- Sn<sub>2</sub>MgSr (Pnma): ML-DFT (r2SCAN) formation energy -0.50 eV atom⁻¹
- Mg<sub>6</sub>Sc<sub>5</sub> (Cmmm): ML-DFT (r2SCAN) formation energy 0.00 eV atom⁻¹
- Ge2RuO6 (Cmmm): ML-r2SCAN+U formation energy -1.64 eV atom⁻¹
- Al<sub>2</sub>Se<sub>4</sub>O<sub>11</sub> (Pc): ML-DFT (r2SCAN) formation energy -1.51 eV atom⁻¹
- La<sub>4</sub>Ge<sub>2</sub>Te (I-42d): ML-DFT (r2SCAN) formation energy -1.16 eV atom⁻¹
- CuIr<sub>2</sub>NbP (P4/nmm): ML-DFT (r2SCAN) formation energy -0.51 eV atom⁻¹
- VPt8 (Pmn21): ML-optB86b-vdW formation energy -0.25 eV atom⁻¹
- YLaSiO5 (R3): ML-hybrid DFT (HSE06) formation energy -3.44 eV atom⁻¹
- Na2Mg3F8 (C2/m): ML-r2SCAN+rVV10 formation energy -3.56 eV atom⁻¹
- Ga<sub>3</sub>YTb<sub>4</sub> (R3m): ML-DFT (r2SCAN) formation energy -0.53 eV atom⁻¹
- Al<sub>4</sub>ZnRhSc (P4/mmm): ML-DFT (r2SCAN) formation energy -0.63 eV atom⁻¹
- Bi<sub>6</sub>Sr<sub>9</sub>S<sub>4</sub>O<sub>6</sub> (R3m): ML-r2SCAN+rVV10 formation energy -2.12 eV atom⁻¹
- MgTi3O6 (R3): ML-DFT (r2SCAN) formation energy -3.19 eV atom⁻¹
- Nb<sub>3</sub>Ba<sub>2</sub>O<sub>9</sub> (Cc): ML-DFT (r2SCAN) formation energy -3.12 eV atom⁻¹
- Li2OsO4 (P2): ML-DFT (r2SCAN) formation energy -1.63 eV atom⁻¹
- CsCaAu3 (Cmcm): ML-DFT (r2SCAN) formation energy -0.55 eV atom⁻¹
- Fe<sub>2</sub>NiCl<sub>6</sub> (C2/m): ML-r2SCAN+U+rVV10 formation energy -1.12 eV atom⁻¹
- Cu<sub>2</sub>VTa<sub>3</sub> (Cmmm): ML-DFT (r2SCAN) formation energy 0.06 eV atom⁻¹
- Sc3Os2 (P4/mmm): ML-DFT (r2SCAN) formation energy -0.37 eV atom⁻¹
- AgCoFeCrO<sub>5</sub> (P2/c): ML-r2SCAN+U formation energy -1.50 eV atom⁻¹
- IrInBa<sub>4</sub>O<sub>8</sub> (Cmmm): ML-hybrid DFT (HSE06) formation energy -2.16 eV atom⁻¹
- UCaNa<sub>2</sub>F<sub>8</sub> (I-4m2): ML-r2SCAN+U formation energy -3.80 eV atom⁻¹
- Sc2Ta4Al3C3 (R-3m): ML-DFT (r2SCAN) formation energy -0.65 eV atom⁻¹
- IrMo<sub>2</sub>B<sub>2</sub> (P4/mbm): ML-DFT (r2SCAN) formation energy -0.37 eV atom⁻¹
- NbZrAmO<sub>6</sub> (P2/m): ML-PBE0 formation energy -3.24 eV atom⁻¹
- RhScO<sub>3</sub> (C2/m): ML-r2SCAN+rVV10 formation energy -2.37 eV atom⁻¹
- Ni<sub>2</sub>YSc (P4/mmm): ML-DFT (r2SCAN) formation energy -0.37 eV atom⁻¹
- Co4PtGa5 (P4/mmm): ML-DFT (r2SCAN) formation energy -0.25 eV atom⁻¹
- RbTcO4F (C2/m): ML-DFT (r2SCAN) formation energy -1.72 eV atom⁻¹
- NbBi4Pd2Rh3Au2 (P-3m1): ML-DFT (r2SCAN) formation energy -0.16 eV atom⁻¹
- Au<sub>3</sub>Ti<sub>2</sub>C (P6<sub>3</sub>/mmc): ML-DFT (r2SCAN) formation energy -0.46 eV atom⁻¹
- ordered CaHg<sub>0.25</sub>Cd<sub>2</sub>Zn<sub>0.75</sub>Te<sub>4</sub> (I-4): ML-HSEsol formation energy -0.76 eV atom⁻¹